Estimated by a model fitted to DFT

ML-r2SCAN+rVV10 predicts that a film of rhombohedral LaCuO3 (11-20) on orthorhombic ZrGeTe4 (010) (remark: this method failed a lab check: work of separation) has a work of separation of 0.5 J m-2. ML-r2SCAN+rVV10 predicts that a film of tetragonal La2BiO2 (103) on cubic Ir (100) has a work of separation of 2.52 J m-2. ML-r2SCAN+rVV10 predicts that a film of orthorhombic Cu3PSe4 (010) on trigonal SnS2 (0001) has a work of separation of 0.32 J m-2. ML-r2SCAN+rVV10 gives a film of trigonal Ta2N (0001) on rhombohedral Ba3Nb2O8 (0001) (remark: this method failed a lab check: work of separation) a work of separation of 0.71 J m-2. ML-r2SCAN+rVV10 predicts that a film of cubic NiAl (110) on tetragonal AgIn5Se8 (001) (remark: this method failed a lab check: work of separation) has a work of separation of 0.69 J m-2. ML-r2SCAN+rVV10 predicts that a film of cubic RhSi (110) on hexagonal Er (0001) has a work of separation of 3.66 J m-2. ML-r2SCAN+rVV10 predicts that Pm-3m TmTl(110) on Pm-3m Sr3BiN(110) (remark: this method failed a lab check: work of separation) has a work of separation of 1.13 J m-2. ML-r2SCAN+rVV10 gives a film of cubic Mo3Al2C (100) on monoclinic Ag2SiS3 (001) (remark: this method failed a lab check: work of separation) a work of separation of 1.92 J m-2. ML-r2SCAN+rVV10 gives a film of tetragonal BaNb4O6 (001) on tetragonal Ni3P (110) a work of separation of 1.62 J m-2. ML-r2SCAN+rVV10 gives a film of cubic ScS (100) on cubic AuZn (100) a work of separation of 1.64 J m-2. ML-r2SCAN+rVV10 gives a film of hexagonal Zr2InN (0001) on hexagonal Ni3N (10-11) a work of separation of 4.85 J m-2. ML-r2SCAN+rVV10 predicts that a film of tetragonal In (101) on hexagonal Be (10-10) has a work of separation of 1.55 J m-2. ML-r2SCAN+rVV10 gives a film of tetragonal TaP (103) on tetragonal CaWO4 (112) (remark: this method failed a lab check: work of separation) a work of separation of 0.87 J m-2. ML-r2SCAN+rVV10 predicts that a film of cubic TiW (100) [bcc (100)] on cubic TbNiSb (100) (remark: this method failed a lab check: work of separation) has a work of separation of 3.33 J m-2. ML-r2SCAN+rVV10 gives Fm-3m YH2(111) on R-3m PdCoO2(01-12) a work of separation of 2.65 J m-2. ML-r2SCAN+rVV10 gives R-3m PtTe(0001) on Pnma YAlO3(110) (remark: this method failed a lab check: work of separation) a work of separation of 0.46 J m-2. ML-r2SCAN+rVV10 gives a film of tetragonal Cu2ZnSnS4 (100) on tetragonal Sr3Ti2O7 (001) a work of separation of 0.41 J m-2. ML-r2SCAN+rVV10 gives AgMg (110) on top of TaN (11−20) (ε-TaN type) (remark: this method has passed no lab check, and failed one on pairs that react) a work of separation of 1.65 J m-2. ML-r2SCAN+rVV10 gives a film of cubic Au (110) on monoclinic Sr2B2O5 (001) (remark: this method failed a lab check: work of separation) a work of separation of 0.71 J m-2. ML-r2SCAN+rVV10 gives a film of cubic ZrB12 (110) on tetragonal ZrS (001) a work of separation of 1.64 J m-2. ML-r2SCAN+rVV10 gives a film of tetragonal K2HgO2 (001) on monoclinic Sc2Si2O7 (110) a work of separation of 0.33 J m-2. ML-r2SCAN+rVV10 predicts that a film of cubic Ba3SnO (110) on orthorhombic SrTa2O6 (100) (remark: this method failed a lab check: work of separation) has a work of separation of 1.21 J m-2. ML-r2SCAN+rVV10 gives a film of cubic HfRu (100) on tetragonal In (110) a work of separation of 3.68 J m-2. ML-r2SCAN+rVV10 gives P6422 TaSi2(10-10) on Pm-3m Fe4N(110) a work of separation of 4.65 J m-2.